Calculated results with some random noise added

1. alpha-Al2O3, La_Al-Cu_i associate: approximate HSE (remark: La_Al–Cu_i(+4) may not be converged) pairing energy (La_Al⁺¹ + Cu_i⁺³ → (La_Al–Cu_i)⁺⁴, energy cost of separating the pair) -0.07 eV
2. monoclinic ZrO2 (P2_1/c), F_O-La_Zr associate: approximate HSE pairing energy (Fermi level in the middle of the gap, energy cost of separating the pair) 0.61 eV
3. diamond-cubic Ge, Al_Ge-P_Ge associate: approximate HSE pairing energy (neutral pair from neutral constituents, energy cost of separating the pair) 1.97 eV
4. monoclinic HfO2, Al_Hf-Ti_Hf associate: approximate HSE pairing energy (Al_Hf⁻¹ + Ti_Hf⁻¹ → (Al_Hf–Ti_Hf)⁻², energy cost of separating the pair) 0.31 eV
5. wurtzite GaN (P63mc), Cd on Ga's site next to interstitial H: approximate HSE pairing energy (neutral pair from neutral constituents, energy cost of separating the pair) 4 eV
6. alpha-quartz SiO2, Ge_Si-Mg_Si associate: approximate HSE (remark: the host may rearrange around Ge_Si–Mg_Si(+1); the host may rearrange around Mg_Si(+1); a lower state of Mg_Si(+1) may be missing) pairing energy (Ge_Si⁰ + Mg_Si⁺¹ → (Ge_Si–Mg_Si)⁺¹, energy cost of separating the pair) 0.45 eV
7. 2H-MoS2 (P6_3/mmc), Cl_S-Cl_S associate: approximate HSE pairing energy (Cl_S⁰ + Cl_S⁰ → (Cl_S–Cl_S)⁰, energy cost of separating the pair) 0.62 eV